Machine-learning estimates, not calculations

{"compound": "hexagonal Nb3Te4(10-10) deposited on CsCl-type TiRe(110)", "method": "ML-predicted r2SCAN+rVV10", "work of separation per unit area [J/m^2]": 2.4}
{"compound": "I4/mmm MoSi2(110) on Pbcn W2C(010)", "method": "ML-predicted r2SCAN+rVV10", "work of separation per unit area [J/m^2]": 4.67}
{"compound": "orthorhombic Ir2Si(001) deposited on cubic YIr2(100)", "method": "ML-predicted r2SCAN+rVV10", "work of separation per unit area [J/m^2]": 4.04}
{"compound": "orthorhombic Mo2C(010) deposited on D03-ordered Fe3Al(111)", "method": "ML-predicted r2SCAN+rVV10", "work of separation per unit area [J/m^2]": 5.04}
{"compound": "hexagonal Ru(10-11) deposited on CsCl-type TbMg(111)", "method": "ML-predicted r2SCAN+rVV10", "work of separation per unit area [J/m^2]": 3.74}
{"compound": "tetragonal Y2BiO2(101) deposited on orthorhombic ScGe(010)", "method": "ML-predicted r2SCAN+rVV10", "work of separation per unit area [J/m^2]": 1.51}
{"compound": "Im-3m Nb(110) on I-42d CuInSe2(110)", "method": "ML-predicted r2SCAN+rVV10", "remark": "this method failed a lab check: work of separation", "work of separation per unit area [J/m^2]": 2.57}
{"compound": "rhombohedral AlF3(10-11) deposited on orthorhombic Sr2Ge(001)", "method": "ML-predicted r2SCAN+rVV10", "work of separation per unit area [J/m^2]": 1.3}
{"compound": "Ag(001) deposited on Ta-terminated Ta2N(0001)", "method": "ML-predicted r2SCAN+rVV10", "remark": "this method has passed no lab check, and failed one on pairs that react", "interface separation energy [J/m^2]": 3.32}
{"compound": "R-3m Ti8C5(01-12) on Fd-3m LaMg2(100)", "method": "ML-predicted r2SCAN+rVV10", "work of separation per unit area [J/m^2]": 2.19}
{"compound": "body-centered cubic Na(110) deposited on hexagonal MoTe2(0001)", "method": "ML-predicted r2SCAN+rVV10", "remark": "this method failed a lab check: work of separation", "work of separation per unit area [J/m^2]": 0.58}
{"compound": "cubic Nb3Ge(100) deposited on tetragonal HfH2(101)", "method": "ML-predicted r2SCAN+rVV10", "work of separation per unit area [J/m^2]": 2.79}
{"compound": "tetragonal Nb3Si2(111) deposited on B1 KF(100)", "method": "ML-predicted r2SCAN+rVV10", "remark": "this method failed a lab check: work of separation", "work of separation per unit area [J/m^2]": 0.56}
{"compound": "orthorhombic NbB(111) deposited on bcc Cr(100)", "method": "ML-predicted r2SCAN+rVV10", "work of separation per unit area [J/m^2]": 3.62}
{"compound": "Pb(001) deposited on Sr-terminated SrHfO3(010)", "method": "ML-predicted r2SCAN+rVV10", "remark": "this method failed a lab check: a work of adhesion's change between two substrates", "interface separation energy [J/m^2]": 0.6}
{"compound": "hexagonal MoP(10-11) deposited on orthorhombic Hf3AlN(010)", "method": "ML-predicted r2SCAN+rVV10", "work of separation per unit area [J/m^2]": 5.01}